Formula; Space group; Case; Functional; Remark; Result
La3Ga5ZrO14; P321; (10-12) surface; ML-r2SCAN+U; -; IP 6.16 eV
gallium-antimony-tellurium-selenium glass (5 at.% Ga, 23 at.% Sb, 25 at.% Te and 47 at.% Se); -; -; ML-r2SCAN+rVV10; a learned potential made the glass; mass density ρm 5.30 g/cm³
C14H11ClO2; P-1; -; ML-r2SCANh; without LO-TO splitting; maximum zone-center phonon frequency (no LO-TO splitting) 3123 cm⁻¹
Pm-3m ErMg(110) on Pnma BaCu2Se2(001); -; -; ML-r2SCAN+rVV10 with HSE06 band edges; "this method failed a lab check; 4f levels left out"; Schottky barrier to the conduction band 0.76 eV
crystalline La on amorphous Al2O3; -; -; ML-r²SCAN; a learned potential made the glass; work of adhesion Wad for rigid separation 3.45 J/m²
Sr16.7B11.1Al11.6Si7O31.1N22.5 glass; -; -; ML-r2SCAN+rVV10; a learned potential made the glass; ΔEf -2.29 eV atom⁻¹
Cu5Zn2Mg2Te3O18; P1, triclinic; neutral V_O, O-rich; ML-r²SCAN; -; energy of formation 2.18 eV
(010) CrScNd2O6 surface; P21/c, monoclinic; from the bulk band edges; ML-r²SCAN; 4f levels left out; IP 5.44 eV